Approximate values from a learned model for materials that may not exist (not simulated directly)

| compound | space group | case | functional | result |
|---|---|---|---|---|
| orthorhombic CrFePS6 | Pnma, no. 62 | at 300 K | ML-r²SCAN | lattice contribution to thermal conductivity in the isotopically pure limit 10 W/m-K |
| monoclinic FeBe2Te3 | Cc, no. 9 | - | ML-r²SCAN | average lattice thermal conductivity κL at 300 K without isotope scattering (Boltzmann transport equation, r2SCAN) 19 W/m-K |
| tetragonal Cs2PtCl4 | P4/mmm, no. 123 | at 300 K | ML-r2SCAN+rVV10 | lattice contribution to thermal conductivity in the isotopically pure limit 0.7 W/m-K |
| tetragonal ZnMgSe2 | P-4m2, no. 115 | at 300 K | ML-r2SCAN+rVV10 | lattice contribution to thermal conductivity in the isotopically pure limit 15 W/m-K |
| orthorhombic BeCu2Ni4Ge2O9 | Cmc21, no. 36 | temperature: 300 | ML-r2SCAN+rVV10 | average lattice thermal conductivity κL at 300 K without isotope scattering (Boltzmann transport equation, r2SCAN) 6 W/m-K |
| monoclinic As2Se2S | C2/m, no. 12 | at 300 K | ML-r2SCAN+rVV10 | lattice contribution to thermal conductivity in the isotopically pure limit 1.4 W/m-K |
| hexagonal AcAs | P63mc, no. 186 | - | ML-r²SCAN | average lattice thermal conductivity κL at 300 K without isotope scattering (Boltzmann transport equation, r2SCAN) 9 W/m-K |
| cubic Cu4CeO4 | P-43m, no. 215 | temperature: 300 | ML-r²SCAN | average lattice thermal conductivity κL at 300 K without isotope scattering (Boltzmann transport equation, r2SCAN) 2.3 W/m-K |
| tetragonal ZnBe3Se4 | I-42m, no. 121 | - | ML-r²SCAN | average lattice thermal conductivity κL at 300 K without isotope scattering (Boltzmann transport equation, r2SCAN) 29 W/m-K |
| monoclinic Li2In2Se3S | C2, no. 5 | at 300 K | ML-r²SCAN | lattice contribution to thermal conductivity in the isotopically pure limit 6 W/m-K |
| rhombohedral AgBiIn4S8 | R3m, no. 160 | temperature: 300 | ML-r²SCAN | average lattice thermal conductivity κL at 300 K without isotope scattering (Boltzmann transport equation, r2SCAN) 1.6 W/m-K |
| monoclinic Mg2CoTa2O8 | C2/c, no. 15 | at 300 K | ML-r2SCAN+U | lattice contribution to thermal conductivity in the isotopically pure limit 5 W/m-K |